Machine-learning estimates for possibly hypothetical materials (not simulated directly):

- EuPtTiTe5 (space group Cmmm): ML-r²SCAN shear modulus 17.2 GPa
- Cs3Rb2In3Ga2Bi5 (space group P-43m): ML-r²SCAN+rVV10 shear modulus 8.9 GPa